- K4Li2Th3As4P2 in P-3m1, at 300 K: ML-r²SCAN frequency below which heat is carried (90%) 103 cm-1
- KPuVRhO$_{6}$ in P2$_{1}$/c, monoclinic, T/K = 300: ML-r2SCAN+U frequency below which heat is carried (90%) 184 cm-1
- BeF$_{2}$ (beryllium difluoride) in Ibam, orthorhombic, T/K = 300: ML-r²SCAN frequency below which heat is carried (90%) 510 cm-1
- SrTe2 in I4/mcm, at 300 K: ML-r2SCAN+rVV10 frequency below which heat is carried (90%) 87 cm-1
- K$_{3}$ScTaV$_{3}$PtO$_{15}$ in P2$_{1}$/m, monoclinic, T/K = 300: ML-r²SCAN frequency below which heat is carried (90%) 417 cm-1
- SrAlSnN3 in P21, at 300 K: ML-r²SCAN frequency below which heat is carried (90%) 167 cm-1
- CaY$_{2}$Se$_{4}$ in Immm, orthorhombic, T/K = 300: ML-r²SCAN frequency below which heat is carried (90%) 129 cm-1
- Sr$_{4}$Tc$_{3}$O$_{10}$ in Cmce, orthorhombic, T/K = 300: ML-r2SCAN+U frequency below which heat is carried (90%) 331 cm-1
- Sb$_{2}$OS$_{2}$ (antimony oxysulfide) in P2$_{1}$/c, monoclinic, T/K = 300: ML-r²SCAN frequency below which heat is carried (90%) 134 cm-1
- AgScS$_{2}$ in P$\bar{4}$2$_{1}$m, tetragonal, T/K = 300: ML-r2SCAN+rVV10 frequency below which heat is carried (90%) 235 cm-1
- MgSrZn$_{2}$S$_{4}$ in I$\bar{4}$2m, tetragonal, T/K = 300: ML-r²SCAN frequency below which heat is carried (90%) 138 cm-1
- Fe$_{2}$PtSe$_{9}$ in P2$_{1}$, monoclinic, T/K = 300: ML-r2SCAN+rVV10 frequency below which heat is carried (90%) 86 cm-1
- Sc3SbO3 in C2/m, at 300 K: ML-r²SCAN frequency below which heat is carried (90%) 238 cm-1
- Li$_{4}$Sr$_{2}$MgSi$_{2}$N$_{6}$ in C2/m, monoclinic, T/K = 300: ML-r²SCAN frequency below which heat is carried (90%) 341 cm-1
- Zn$_{4}$Se$_{3}$S in P3, trigonal, T/K = 300: ML-r²SCAN frequency below which heat is carried (90%) 77 cm-1
- Sr$_{3}$YTiScO$_{8}$ in Amm2, orthorhombic, T/K = 300: ML-r2SCAN+U frequency below which heat is carried (90%) 356 cm-1